These calculated values have been blurred a little, so none is exact.

For C_{Si}–Vac_{Si} in low quartz (silicon dioxide) (remark: C_Si–v_Si(0) may not be converged; the host may rearrange around C_Si–v_Si(-1); C_Si–v_Si can rearrange into a lower defect), we find the approximate DFT-HSE06 transition level ε(0/-1) measured down from the CBM to be about 4.3 eV.
Note that the approximate DFT-HSE06 energy barrier for migration along [1 0 1] for Fe migration by the interstitial mechanism in ZrO2 (P21/c, monoclinic, charge +3, unpaired electrons: 3) (remark: If the spin changes on the way, to 5 unpaired electrons, the barrier in r2SCAN could be as low as 2.87 eV; If the spin changes on the way, to 5 unpaired electrons, the barrier in HSE06 could be as low as 2.59 eV) is 2.65 eV.
The approximate DFT-HSE06 number for the metastable transition level ε(+2/+1) measured down from the CBM of Ge_{Zr}–Vac_{O} in monoclinic zirconium dioxide is about 1.80 eV.
We report the approximate r²SCAN+rVV10 with HSE06 band edges valence band offset ΔEv (positive if lower in PtTeSe) for 1L-PtTeSe/1L-MoTeS (remark: this method failed a lab check: barrier for holes) as -0.7 eV.
The approximate DFT-HSE06 functional places the Eb (isolated defects minus complex) for EF = Ev + Eg/2 for Al on Ga's site next to Ca on Ga's site in wurtzite GaN (P63mc) at about 0.1 eV.
The predicted three-dimensional migration energy for Cl migration by the interstitial mechanism in LiTaO3 (R3c, rhombohedral, charge +1), using approximate DFT-r2SCAN, is 1.13 eV.
Using approximate DFT-HSE06, we find that the migration barrier in the (0 0 1) plane for Mo diffusing interstitially in wurtzite aluminum nitride (q = +2, unpaired electrons: 2) is about 2.5 eV.
The value we adopt for the approximate DFT-r2SCAN lowest energy found relative to the nearest-neighbour configuration for defects 3.74 Å apart in charge state +3 of Sc_{Ga}–Vac_{N} in wurtzite gallium(III) nitride (P63mc) is -0.04 eV.
What does approximate DFT-HSE06 give for the Eb (isolated defects minus complex) for neutral pair from neutral constituents of C_{P}–Sn_{In} in cubic indium(III) phosphide (F-43m)? about 2.2 eV.
If approximate r²SCAN+rVV10 with HSE06 band edges is used for SnSe2 on TeO2, the resulting conduction band offset ΔEc (positive if lower in TeO2) is -1.91 eV.
